Machine-learning estimates, not calculations

{"compound": "δ-ZnCl₂ (010) deposited on monoclinic Al₂O₃ (100)", "method": "surrogate r²SCAN+rVV10", "work of separation W_sep [J m-2]": 0.4}
{"compound": "hexagonal Ta₄AlC₃ (0001) deposited on rhombohedral KLaO₂ (101̄4)", "method": "surrogate r²SCAN+rVV10", "remark": "this method failed a lab check: work of separation", "work of separation W_sep [J m-2]": 0.9}
{"compound": "cubic LaB₆ (111) deposited on orthorhombic Ni₃B (010)", "method": "surrogate r²SCAN+rVV10", "work of separation W_sep [J m-2]": 3.5}
{"compound": "cubic BaSe (100) deposited on cubic PbTe (110)", "method": "surrogate r²SCAN+rVV10", "work of separation W_sep [J m-2]": 0.4}
{"compound": "Pnma SrRuO3(100) on Pm-3m CuAu3(110)", "method": "surrogate r²SCAN+rVV10", "work of separation W_sep [J m-2]": 1.8}
{"compound": "β-Ta₂N (0001) deposited on L21 Co₂FeAl (111)", "method": "surrogate r²SCAN+rVV10", "work of separation W_sep [J m-2]": 5.5}
{"compound": "NiAs-type RhTe (101̄0) deposited on body-centered tetragonal In (110)", "method": "surrogate r²SCAN+rVV10", "work of separation W_sep [J m-2]": 1.3}
{"compound": "Pn-3m SiC2N4(100) on P4/nmm SrHBr(001)", "method": "surrogate r²SCAN+rVV10", "work of separation W_sep [J m-2]": 0.5}
{"compound": "orthorhombic Ba₂ZnAs₂ (010) deposited on cubic Mg₂Sn (110)", "method": "surrogate r²SCAN+rVV10", "work of separation W_sep [J m-2]": 0.7}
{"compound": "Rh (111)/Al-terminated LiAlO₂ (101) interface", "method": "surrogate r²SCAN+rVV10", "remark": "this method failed a lab check: a work of adhesion's change between two substrates", "work of separation W_sep [J m-2]": 1.6}
{"compound": "MAX-phase Ti₂AlN (0001) deposited on zinc-blende ZnTe (100)", "method": "surrogate r²SCAN+rVV10", "remark": "this method failed a lab check: work of separation", "work of separation W_sep [J m-2]": 2.4}
{"compound": "CsCl-type LiTl (111) deposited on hcp Os (101̄1)", "method": "surrogate r²SCAN+rVV10", "work of separation W_sep [J m-2]": 3.1}
{"compound": "I4/m Ta4N5(001) on C2/m NbAs2(20-1)", "method": "surrogate r²SCAN+rVV10", "work of separation W_sep [J m-2]": 1.7}
{"compound": "hexagonal LaZn₅ (0001) deposited on 1T-PtTe₂ (0001)", "method": "surrogate r²SCAN+rVV10", "work of separation W_sep [J m-2]": 1.1}
{"compound": "tetragonal Nb₄O₅ (201) deposited on tetragonal Sn (101)", "method": "surrogate r²SCAN+rVV10", "work of separation W_sep [J m-2]": 1.4}
{"compound": "P213 PdGa(100) on P213 PtAl(100)", "method": "surrogate r²SCAN+rVV10", "work of separation W_sep [J m-2]": 3.2}
{"compound": "Sr (001)/Ni₂Si (101) interface", "method": "surrogate r²SCAN+rVV10", "remark": "this method has passed no lab check, and failed one on pairs that react", "work of separation W_sep [J m-2]": 2.1}
{"compound": "fcc Au (110) deposited on monoclinic Nb₂O₅ (100)", "method": "surrogate r²SCAN+rVV10", "remark": "this method failed a lab check: work of separation", "work of separation W_sep [J m-2]": 0.8}
{"compound": "Pm-3m Ti3AlN(100) on Pn-3m Ag2O(100)", "method": "surrogate r²SCAN+rVV10", "remark": "this method failed a lab check: work of separation", "work of separation W_sep [J m-2]": 4.4}
{"compound": "L21 Co₂FeAl (100) deposited on tetragonal KGa₃ (112)", "method": "surrogate r²SCAN+rVV10", "remark": "this method failed a lab check: work of separation", "work of separation W_sep [J m-2]": 2.9}
{"compound": "La (111)/KBr (110) interface", "method": "surrogate r²SCAN+rVV10", "remark": "this method failed a lab check: a work of adhesion's change between two substrates", "work of separation W_sep [J m-2]": 0.5}
{"compound": "Cmce Ga(100) on P6/mmm LaGa2(0001)", "method": "surrogate r²SCAN+rVV10", "work of separation W_sep [J m-2]": 2.8}
{"compound": "cubic PbS (100) deposited on trigonal CaMg₂Bi₂ (0001)", "method": "surrogate r²SCAN+rVV10", "work of separation W_sep [J m-2]": 0.8}
{"compound": "cubic MgAu (110) deposited on hexagonal CdSe (101̄0)", "method": "surrogate r²SCAN+rVV10", "remark": "this method failed a lab check: work of separation", "work of separation W_sep [J m-2]": 0.9}